These calculated values have been blurred a little, so none is exact

Compound	Case	Theory	Energy lowering upon pairing, C_O(+3) + Zn_Al(-1) → C_O–Zn_Al(+2) [eV]
α-Al2O3	one C atom in place of a host O atom paired with one Zn atom in place of a host Al atom at nearest-neighbour distance	approximate HSE06	2.07